Fd-3m SrPd2 (100) deposited on Cmcm YBO3 (100) by ML-r2SCAN+rVV10 with HSE06 band edges (remark: this method failed a lab check) → barrier height ΦBp 4.5 eV
P63/mmc Re (0001) deposited on R-3m SrZrN2 (10-14) by ML-r2SCAN+rVV10 with HSE06 band edges (remark: this method failed a lab check) → barrier height ΦBp 1.3 eV
R32 Ni3Se2 (10-11) deposited on P-3m1 HfS2 (0001) by ML-r2SCAN+rVV10 with HSE06 band edges (remark: this method failed a lab check) → barrier height ΦBp 1.5 eV
Fm-3m TbAs (100) deposited on F-43m InP (110) by ML-r2SCAN+rVV10 with HSE06 band edges (remark: this method failed a lab check; 4f levels left out) → barrier height ΦBp 0.9 eV
P21/m HfTe3 (10-1) deposited on Cc Cu2SnS3 (010) by ML-r2SCAN+rVV10 with HSE06 band edges (remark: this method failed a lab check) → barrier height ΦBp 0.5 eV
Fm-3m Al (100) deposited on Pcca BiGaO3 (010) by ML-r2SCAN+rVV10 with HSE06 band edges (remark: this method failed a lab check) → barrier height ΦBp 2.2 eV
Fm-3m Pd (111) deposited on Fm-3m GeTe (100) by ML-r2SCAN+rVV10 with HSE06 band edges (remark: this method failed a lab check) → barrier height ΦBp -0.1 eV
Fm-3m TiN(100) on P63cm YInO3(10-10) by ML-r2SCAN+rVV10 with HSE06 band edges (remark: this method failed a lab check) → barrier height ΦBp 3.5 eV